Estimates, from a fitted model

# ML-estimated static dielectric constant; ML-estimated Debye characteristic temperature [K]
SrSiTeO6 is 8.7, 480
La0.43Ca0.57MnO3 (Pnma) is 27.2, 540
TbGdO3 is 21.9, 400
RuCdO3 is 21.0, 410
AgTa0.14Nb0.86O3 is 198, 370
Ba2HoTaCe0.0162V0.0018O6.04 is 33.1, 430
Ag2P2H2WCO8 is 7.9, 260
BeGeP2 is 10.7, 550
Al0.97Fe0.03HO2 is 8.7, 880
Al0.5B0.5N is 9.1, 1100
Mg2ZnSi2O7 is 7.3, 600
Sr3O4 is 12.5, 380
Ba2Lu0.8Yb0.2NbCe0.018O6.036 is 38.4, 420
GdLaO3 is 28.3, 380
Li3.12P0.9As0.1O4 is 6.0, 640
Ba2Ho0.4Tb0.6NbEu0.018O6.036 (Fm-3m) is 43.7, 420